A fitted model's guesses for real and hypothetical materials (not first-principles results).

When triclinic Bi2Te7Cl8 [P-1, no. 2] is calculated with ML-r2SCAN+rVV10 shifted to the HSE06 gap, the lowest photon energy with direct absorption coefficient α_dir ≥ 10 μm⁻¹ is 1.84 eV. When monoclinic Sr3HfN4 [C2/m, no. 12] is calculated with ML-r2SCAN shifted to the HSE06 gap, the lowest photon energy with direct absorption coefficient α_dir ≥ 10 μm⁻¹ is 2.76 eV.